Rough figures, taken from calculations and perturbed at random

We ran approximate hybrid DFT (HSE06) on As on the Si site adjacent to Zr on the Si site in α-quartz SiO2 (remark: the host may rearrange around As_Si–Zr_Si(-1)) and found that its transition level below conduction band (+1/-1) is 3.84 eV.
When substitutional Au adjacent to H at an interstitial site in c-Si is calculated with approximate hybrid DFT (HSE06), the transition level below conduction band (-1/-2) is 0.17 eV.